Estimates from a network trained on simulations for possibly hypothetical materials (not first-principles results):

## Ca2MgCdAs2Cl2 [P3m1]
ML-r²SCAN results
electron effective mass: 0.32 m_e

## cubic FeCo(110)/cubic SiGe(110), coincidence cell 2
ML-r2SCAN+rVV10 results
remark: this method failed a lab check
work of separation per unit area: 3.39 J/m2

## rhombohedral BaTiO3(11-20)/orthorhombic Ba2PdF6(100)
ML-r2SCAN+rVV10 results
remark: this method failed a lab check
work of separation per unit area: 1.54 J/m2

## HfTiAs2 [P-3m1]
ML-r²SCAN results
electrical resistivity at 300 K: 36.6 micro-ohm cm

## solid solution of cobalt in titanium at a temperature of 650 K
ML-r²SCAN results
ΔG_seg at grain boundaries: -0.66 eV

## Bi4TaO8Cl [P4/mmm]
ML-HSE results
predicted bandgap: 2.34 eV

## CsAg5Te3 [P42/mnm], strontium substituting for silver (SrAg)
ML-r2SCAN+rVV10 with HSE06 band edges results
remark: further charges may be stable
ε(+/0) − E_v: 0.48 eV

## AuIn2Al2 [I4/mmm]
ML-r²SCAN results
elastic shear modulus: 19.5 GPa

## SrHfO3/K0.5Ag0.5Ta0.75Sb0.25O3 interface (substrate: SrSnO3(001))
an ML model of a dielectric-dependent hybrid with spin–orbit coupling results
remark: this method failed a lab check
conduction band offset (K0.5Ag0.5Ta0.75Sb0.25O3 relative to SrHfO3): -2.21 eV

## Sc3Hf on amorphous HfO2
ML-r²SCAN results
remark: a learned potential made the glass; this method failed a lab check
effective metal work function: 3.37 eV

## La2Zn12Ni3GeAu4 [Cmmm]
ML-r²SCAN results
ħω_p: 4.07 eV

## a-Ge–Te–S (45 at.% Ge, 23 at.% Te and 32 at.% S)
ML-r2SCAN with HSE06's shift results
remark: a learned potential made the glass; this method failed a lab check
predicted Tauc bandgap E_g: 0.72 eV

## LaPtAuIn [F-43m], (100) surface
ML-r²SCAN results
work function: 4.06 eV

## GaFeO3 [C2/c]
ML-r2SCAN+U results
remark: without LO-TO splitting
highest-frequency Γ mode without LO–TO splitting: 742 1/cm

## Ta2Pd3Se8 [Pbam], tungsten substituting for tantalum (WTa)
ML-DD-RSH-CAM results
remark: further charges may be stable
ε(+/0) − E_v: 0.91 eV

## AgZnBeAlSe4 [P222]
ML-HSE results
predicted bandgap: 2.72 eV

## ZnHf6N3 [P21/m], (100)-oriented surface
ML-RPBE results
DFT (RPBE) adsorption energy for O*: -2.95 eV

## MgV2O6 [C2/m], antisite vanadium on the magnesium sublattice
ML-HSE results
remark: further charges may be stable
ε(0/−) − E_v: 3.45 eV

## Pt4AgCu [Cm], (001)-oriented surface
ML-RPBE results
CH3 adsorption energy (RPBE): 0.88 eV

## Fr3Cu3Ni2Pd4F21 [P21]
ML-r²SCAN results
electron effective mass: 10.0 m_e

## Ni3Ga2Al [P-6m2], (0001)-oriented surface
an ML model of the study of adsorption in HSE06 (starting from r2SCAN's structures) results
HSE06 adsorption energy of H2O: -0.55 eV

## W4CrSi3 [I4/mcm]
ML-r²SCAN results
bulk elastic modulus: 261 GPa

## Na4PbSi2S6 [C2], (010)-oriented surface, from the bulk band edges
ML-r2SCAN+rVV10 results
IP: 4.78 eV

## Ru2HfGa [Fm-3m]
ML-r²SCAN results
average linear thermal expansivity at T = 300 K: 8.1 10⁻⁶/K

## amorphous SiO2 covered by crystalline AlW
ML-r²SCAN results
remark: a learned potential made the glass; this method failed a lab check
effective metal work function: 4.00 eV

## Cs4Rb2Ti2O7 [P21/c]
ML-r²SCAN results
E_f: -2.39 eV/atom

## Y2ZnSe4 spinel, (111)-oriented surface, from the bulk band edges
ML-r2SCAN+rVV10 results
IP: 4.68 eV

## Ti2VOs3 [P-3m1]
ML-GGA-PBEsol results
elastic shear modulus: 140 GPa

## rhombohedral TlBiS2(0001)/tetragonal ZnP2(001)
ML-r2SCAN+rVV10 with HSE06 band edges results
valence band offset (TlBiS2 relative to ZnP2): 0.43 eV

## Al4FeBi3Ir2Au18 [P4/mmm], (111) surface
ML-r²SCAN results
work function: 4.60 eV

## Ni(001) on SrF2(110) (fluorite structure)
ML-r2SCAN+rVV10 with HSE06 band edges results
n-type SBH: 3.69 eV

## Pm-3m MgPd(110) on P63mc GaN(11-20)
ML-r2SCAN+rVV10 with HSE06 band edges results
remark: this method failed a lab check
n-type SBH: 1.27 eV